C12H18IN in P21 | ML-r²SCAN+rVV10 shifted to the HSE06 gap | zero-frequency electronic birefringence Δn(0) 0.100
K4Sc7GaTe8S12 in P1 | ML-r²SCAN+rVV10 shifted to the HSE06 gap | zero-frequency electronic birefringence Δn(0) 0.62
Mn4H5FO2 in P21/c | ML-r²SCAN+rVV10 shifted to the HSE06 gap | zero-frequency electronic birefringence Δn(0) 0.064
C3H2F3N3S in P21/c | ML-r²SCAN+rVV10 shifted to the HSE06 gap | zero-frequency electronic birefringence Δn(0) 0.36
Ra2CaZn3H12 in R-3m | ML-r²SCAN shifted to the HSE06 gap | zero-frequency electronic birefringence Δn(0) 0.031
BaSi2F10 in C2/c | ML-r²SCAN shifted to the HSE06 gap | zero-frequency electronic birefringence Δn(0) 0.0056
In2Ti3V(PO4)6 in P3m1 | ML-r²SCAN+U shifted to the HSE06 gap | zero-frequency electronic birefringence Δn(0) 0.082
AgSbTe2Pb2Se2 in P-1 | ML-r²SCAN+rVV10 shifted to the HSE06 gap | zero-frequency electronic birefringence Δn(0) 0.51
CsK2Ag3Sb2Br3Cl9 in P-1 | ML-r²SCAN+rVV10 shifted to the HSE06 gap | zero-frequency electronic birefringence Δn(0) 0.094
Ba2MnTe2F2 in P-4m2 | ML-r²SCAN shifted to the HSE06 gap | zero-frequency electronic birefringence Δn(0) 0.104
C10Br6CuNO2 in C2/c | ML-r²SCAN+rVV10 shifted to the HSE06 gap | zero-frequency electronic birefringence Δn(0) 0.44
GdOI in P4/nmm | ML-r²SCAN+rVV10 shifted to the HSE06 gap | zero-frequency electronic birefringence Δn(0) 0.095
Sm2O3 in P-3m1 | ML-r²SCAN shifted to the HSE06 gap | zero-frequency electronic birefringence Δn(0) 0.037
LaTa3B2Pd2O16 in P-1 | ML-r²SCAN shifted to the HSE06 gap | zero-frequency electronic birefringence Δn(0) 0.132
Bi(NO3)(SeO3) in C2/c | ML-r²SCAN+rVV10 shifted to the HSE06 gap | zero-frequency electronic birefringence Δn(0) 0.156
Ti3OBr7 in P3m1 | ML-r²SCAN+U+rVV10 shifted to the HSE06 gap | zero-frequency electronic birefringence Δn(0) 0.143